These notes report only estimates from a machine-learned model of what the named methods would give, not calculations or measurements. Some random noise has been added.

Based on surrogate DFT (r2SCAN), the relaxed adhesion energy (work per area to split the interface, minimized over which surface keeps the impurity) for polar orthorhombic hafnia-structured ZrO2 (100) covered first with fluorine at a dose of 8.7e14 cm^-2 and then with Ag (001) (remark: not checked against measurements) is estimated at 1.32 J m⁻².
This section concerns a complex of Ti at the Ga position and interstitial F in zinc blende gallium arsenide (F-43m), whose complex binding energy (neutral pair from neutral constituents, > 0 is attractive) in surrogate hybrid DFT (HSE06) is about 2.38 eV.
As for the Al_Si-Nb_i complex in Si-I, the binding energy (positive if they attract) (between neutral defects) with surrogate hybrid DFT (HSE06) comes out at about 2.1 eV.
Using surrogate r2SCAN+rVV10, we find that the relaxed adhesion energy (work per area to split the interface, minimized over which surface keeps the impurity) for the NiAl (110)-on-HfN (001) interface carrying fluorine impurities at 3.3e14 cm⁻² (remark: this method has passed no lab check, and failed one on pairs that react) is 1.4 J m⁻².
As for the Re (0001)/Hf-terminated SrHfO3 (010) junction incorporating nitrogen at 3/4 monolayer coverage (remark: this method failed a lab check: a work of adhesion's change between two substrates), the relaxed separation work with surrogate r2SCAN+rVV10 comes out at about 0.9 J m⁻².
Turning to Ir (fcc) on Si (001) with interstitial cobalt at the interface (remark: an idealized interface), the surrogate DFT (r2SCAN) interfacial segregation energy (energy at the preferred interface site, taking the semiconductor interior as zero) amounts to -1.9 eV.
The value we adopt for the surrogate hybrid DFT (HSE06) association energy (neutral defects, positive means attraction) of a substitutional Cl atom adjacent to a substitutional In atom in silicon-I is about 2.1 eV.
The surrogate DFT (r2SCAN) value of the interface segregation energy for one chlorine atom in an interstitial position in the interfacial region of TiB2/Si (111) (remark: an idealized interface) is about -1.4 eV.
